Compound & Space group & Case & Method & Remark & Result \\
\hline
P4$_{2}$/nmc HfO$_{2}$(001) grown on Pnma MgB$_{4}$(101), coincidence cell 3 & - & - & ML-r2SCAN+rVV10 with HSE06 band edges & - & valence offset (film less substrate) -4.95 eV \\
ZnN$_{2}$F$_{12}$ & P$\bar{1}$ & migration of the zinc vacancy, ion charge: 2, path: the easiest & ML-HSE06 on a learned potential's paths & - & migration barrier 1.21 eV \\
Ba$_{3}$O$_{2}$F & P$\bar{3}$m1 & - & ML-r²SCAN & - & phonon-limited resistivity at 300 K 49 μΩ cm \\
BaSrZn$_{2}$ & Pmc2$_{1}$ & - & ML-r²SCAN & - & plasma frequency 2.50 eV \\
CeOF & P4/nmm & - & ML-r2SCAN+U & - & hole mass 22.5 m_e \\
Sr$_{3}$La$_{2}$Se$_{6}$ & R$\bar{3}$m & - & ML-HSE06 & - & estimated band gap 2.72 eV \\
P6/mmm TaB$_{2}$(0001)/Cmc2$_{1}$ Si$_{2}$P$_{2}$O(110) & - & - & ML-r2SCAN+rVV10 with HSE06 band edges & this method failed a lab check & electron barrier 1.48 eV \\
VPd$_{2}$/Si(110) contact, with segregated Sc & - & - & ML-r2SCAN with HSE06 band edges & this method failed a lab check & electron barrier 0.50 eV \\
Li$_{3}$MnCl$_{6}$ & P2$_{1}$/c & - & ML-HSE06 & - & estimated band gap 1.83 eV \\
Zn2InTeRhO8 & P-1 & - & ML-HSE06 & - & electronic permittivity 4.33 \\
I4$_{1}$/amd Mg$_{2}$NF(101) grown on I$\bar{4}$2d CuInS$_{2}$(101) & - & - & ML-r2SCAN+rVV10 with HSE06 band edges & - & valence offset (film less substrate) -0.50 eV \\
amorphous W23Ge10Te25S42 & - & - & ML-r2SCAN+rVV10 & a learned potential made the glass & formation energy -0.32 eV/atom \\